Estimates, from a fitted model

# ML-estimated coefficient of thermal expansion [10⁻⁶/K]; ML-estimated characteristic Debye temperature [K]; ML-estimated average atomic volume [Å³]
Cr₀.₉Cu₀.₁ | 9.9, 534, 12.2
H₄PbB₆S₂ | 20.2, 236, 13.3
P-6m2 TbAgSn | 14.1, 268, 24
WTi₄As₆O₂₅ | 6.2, 455, 13.4
Mg₂Sr₃O₅ | 12.0, 499, 14.1
Mn₂K₂Cs₃Cl₉ | 30.5, 183, 31
Gd3DyAsCl3O7 | 10.2, 327, 16.1
RbEuBr₃ | 28.1, 141, 38
Sm₂Si₁.₉₄Ge₀.₀₆O₇ | 8.0, 476, 12.6
I4₁/amd DyAsS₄ | 10.9, 262, 23
Eu13BiSBr18O9 | 18.2, 182, 25
AlSiF6 | 23.6, 501, 11.5
P1̄ Co₄K₁₀O₉ | 23.6, 264, 19.3
HYbTe₂S₀.₈Se₇.₂ | 18.2, 158, 26
Dy2(TeO4)3 | 7.6, 407, 12.7
KRuBr4 | 31.2, 124, 31